Neural-network predictions for real and hypothetical materials (not calculations)

When amorphous Hf0.6B0.4O1.8 on GaN is calculated with ML-r2SCAN with hybrid band edges (remark: a learned potential made the glass; this method failed a lab check), the conduction-band offset (Hf₀.₆B₀.₄O₁.₈ minus GaN) is 2.59 eV.
We ran ML-r2SCAN on Na₈CeSi₆O₁₈ in R3̄m and found that its low-frequency dielectric constant is 8.0.
We ran ML-r2SCAN+rVV10 with HSE06 band edges on the tetragonal Sn(110)/trigonal CaMg₂As₂(0001) contact (remark: this method failed a lab check) and found that its φ_Bn is 1.34 eV.
When MoN on a 4H-SiC(0001̄) substrate is calculated with ML-r2SCAN, the specific interface energy γ_i is -2.77 J m⁻².